Within ML-r2SCAN meta-GGA, non-crystalline B2O3-CaO (45 mol% CaO, balance B2O3) (remark: a learned potential made the glass) is found to have an ε(0) of 6.98. non-crystalline ZnO-SnO2-WO3-SiO2 (30 mol% SnO2, 18 mol% WO3 and 15 mol% SiO2, balance ZnO) was studied in ML-r2SCAN meta-GGA (remark: a learned potential made the glass), where its ε(0) equals 12.1. Within ML-r2SCAN meta-GGA, non-crystalline TaOxNy (N/(N+O) = 0.6) (remark: a learned potential made the glass) is found to have an ε(0) of 26.5. Within ML-r2SCAN meta-GGA, non-crystalline Ge43Se28Te29 (remark: a learned potential made the glass) is found to have an ε(0) of 22.4. Within ML-r2SCAN meta-GGA, amorphous Si84Al8B8 oxynitride with 23% N (remark: a learned potential made the glass) is found to have an ε(0) of 4.85. non-crystalline Si0.87Y0.13O1.935 was studied in ML-r2SCAN meta-GGA (remark: a learned potential made the glass), where its ε(0) equals 5.09. non-crystalline Al2O3-HfO2-TiO2 (37 mol% Al2O3 and 13.7 mol% TiO2, balance HfO2) was studied in ML-r2SCAN meta-GGA (remark: a learned potential made the glass), where its ε(0) equals 14.0. non-crystalline Y0.79Ta0.12Zr0.09O1.665 was studied in ML-r2SCAN meta-GGA (remark: a learned potential made the glass), where its ε(0) equals 19.8. Within ML-r2SCAN meta-GGA, non-crystalline Hf0.73Al0.27OxNy (N/(N+O) = 0.28) (remark: a learned potential made the glass) is found to have an ε(0) of 19.2. amorphous Zr72Al28 oxynitride with 10% N was studied in ML-r2SCAN meta-GGA (remark: a learned potential made the glass), where its ε(0) equals 20.8. non-crystalline Si0.6Ca0.4OxNy (N/(N+O) = 0.37) was studied in ML-r2SCAN meta-GGA (remark: a learned potential made the glass), where its ε(0) equals 9.9. non-crystalline La0.69Sc0.31OxNy (N/(N+O) = 0.15) was studied in ML-r2SCAN meta-GGA (remark: a learned potential made the glass), where its ε(0) equals 26.0. amorphous Si44Al34Y11Mo11 oxynitride with 39% N was studied in ML-r2SCAN meta-GGA (remark: a learned potential made the glass), where its ε(0) equals 10.4. Within ML-r2SCAN meta-GGA, non-crystalline Sn0.57Si0.27Ge0.16O2 (remark: a learned potential made the glass) is found to have an ε(0) of 10.0. Within ML-r2SCAN meta-GGA, amorphous In35Al29Sn21Ga15 oxide (remark: a learned potential made the glass) is found to have an ε(0) of 13.0. non-crystalline In2O3-SnO2-La2O3 (46.2 mol% SnO2 and 6.9 mol% La2O3, balance In2O3) was studied in ML-r2SCAN meta-GGA (remark: a learned potential made the glass), where its ε(0) equals 16.5.